These calculated values have been blurred a little, so none is exact.

The approximate r²SCAN segregation energy (from the interior of Si) for selenium occupying Ge or Si lattice sites at the interface of germanium on (001)-oriented silicon (sheet concentration of 0.84×10¹⁴ atoms/cm²) is about 0.04 eV.
Our approximate r²SCAN estimate of the partition energy (inside AlAs less inside GaAs) for In replacing Al or Ga at the interface of AlAs grown on GaAs(001) (sheet concentration of 1.56×10¹⁴ atoms/cm²) is 0.00 eV.
The approximate r²SCAN value of the binding energy (positive if they attract) (v_Cu(-1) + v_O(0) → v_Cu–v_O(-1)) for an O vacancy defect next to a Cu vacancy defect in cuprite Cu₂O is -1.0 eV.
At the approximate r²SCAN with HSE06 band edges level, the hole barrier for the Yb₃Ge₅–germanium(111) interface is 0.4 eV.
Next is migration of the N_{O}–Vac_{O} pair in corundum Al₂O₃ (R3̄c, q=+1), where approximate r²SCAN puts the migration barrier (in all three dimensions) at about 2.64 eV.
Note that the approximate r²SCAN+rVV10 with HSE06 band edges conduction offset (film less substrate) for a trigonal calcium metaantimonate (101̄2)/4H silicon carbide (112̄0) heterostructure is -2.17 eV.
For a system consisting of a substitutional Hf impurity at the Y site next to a substitutional Ge impurity at the Y site in C-type Y₂O₃, the approximate r²SCAN binding energy (positive if they attract) (Ge_Y(+1) + Hf_Y(+1) → Ge_Y–Hf_Y(+2)) is -0.06 eV.
The metastable transition level below conduction band (+1/0) that approximate HSE assigns to F on O's site next to In on Zn's site in wurtzite ZnO (P63mc) is about 0.20 eV.
Applied to sample 1 of an amorphous Co₀.₅₀Si₀.₅₀ contact on Si with the C dopant next to 3 Si at void site 1 of the film, approximate HSE06+SOC gives the segregation energy from the bulk as -1.2 eV.
The table lists the approximate r²SCAN binding energy (positive if they attract) (N_O(+3) + Sr_Hf(-2) → N_O–Sr_Hf(+1)) for N on O's site next to Sr on Hf's site in HfZrO4 (Pc, an ordered alloy) as about 1.8 eV.
Note on a substitutional W impurity at the Hf site next to a substitutional La impurity at the Hf site in monoclinic HfO₂: binding energy (positive if they attract) (between neutral defects) with approximate HSE is about 3.4 eV.
Question: For a Σ7(123) grain boundary in W with F at interstitial site 1, what is the segregation energy per defect in approximate LDA (VASP, on a learned potential's structure)? Answer: about -2.84 eV.
Using approximate r²SCAN, we find that the migration barrier (within the (0 0 1) plane) for Laᵢ diffusion in tetragonal SnO (P4/nmm, q=+3) (remark: In r2SCAN a form with the displaced host atom further from the guest, or the host further rearranged, lies up to 0.3 eV below the lowest compact form) is about 1.7 eV.
Method: approximate r²SCAN; property: free energy of segregation to grain boundaries; structure: Ni with Br in solid solution (500 K); value: -1.14 eV.
